Estimates for ideal, clean interfaces

| compound | method | remark | ideal work of separation [J/m²] |
|---|---|---|---|
| PdS(110) on top of NaScO2(10-14) | ML-estimated r²SCAN+rVV10 | - | 0.51 |
| Fm-3m LiF(100) on P4/nmm BiOBr(001) | ML-estimated r²SCAN+rVV10 | - | 0.22 |
| WP2(010) on top of CdP2(100) | ML-estimated r²SCAN+rVV10 | this method failed a lab check: work of separation | 1.04 |
| MgSe(100) on top of cubic ZnS(110) | ML-estimated r²SCAN+rVV10 | - | 0.29 |
| LaRh2(110) on top of GdGaO3(100) | ML-estimated r²SCAN+rVV10 | this method failed a lab check: work of separation | 2.17 |
| I4/mmm TiAl3(112) on P63/mmc Li3As(0001) | ML-estimated r²SCAN+rVV10 | this method failed a lab check: work of separation | 0.94 |
| Nb3Si2(111) on top of TlF3(010) | ML-estimated r²SCAN+rVV10 | this method failed a lab check: work of separation | 5.1 |
| LaCuOS(101) on top of ZrSiO4(110) | ML-estimated r²SCAN+rVV10 | - | 0.76 |
| hexagonal CdS(11-20) on top of Sr2SnS4(100) | ML-estimated r²SCAN+rVV10 | - | 0.5 |
| TaSe3(10-2) on top of TiSe(10-10) | ML-estimated r²SCAN+rVV10 | - | 0.9 |
| LaCd(100) on top of TaB2(0001) | ML-estimated r²SCAN+rVV10 | - | 3.83 |
| Ti3O(10-10) on top of NdMg2(111) | ML-estimated r²SCAN+rVV10 | - | 2.48 |
| Pb(111) on top of InAs(100) | ML-estimated r²SCAN+rVV10 | this method failed a lab check: work of separation | 0.78 |
| KHoS2(10-14) on top of La2O2Te(102) | ML-estimated r²SCAN+rVV10 | - | 0.87 |
| Pm-3m ScAl3(100) on I-42d CuAlTe2(001) | ML-estimated r²SCAN+rVV10 | this method failed a lab check: work of separation | 1.5 |
| Ta(110) on top of Ta5B6(010) | ML-estimated r²SCAN+rVV10 | - | 6.3 |